Estimated by a model fitted to DFT

At the surrogate r2SCAN level, interstitial As with charge +1 in C in Fd-3m (diamond-cubic) shows a long-range migration barrier of 4.11 eV.
According to ML-estimated HSE06, vacancy-mediated W_Zn (V_Zn partner) with charge +2 in ZnS (zinc-blende) has a migration enthalpy of 1.98 eV.